ML-hybrid DFT (HSE06) gives W substituting for Ta (W_Ta) in orthorhombic CaBi2Ta2O9 (remark: further charges may be stable) an E(+1/0) - E_VBM of 3.24 eV.
ML-DFT (r2SCAN) gives the (13-1) surface of BaSnSiO5 (C2/c) an IP of 5.82 eV.
ML-r2SCAN+rVV10 gives a Cu (111) contact to 1L-TiS3 an energy per unit area to separate the interface into unrelaxed slabs of 1.35 J/m².
ML-DFT (r2SCAN) gives a (100) slab of Ga(OH)F2 (#62) an IP of 8.87 eV.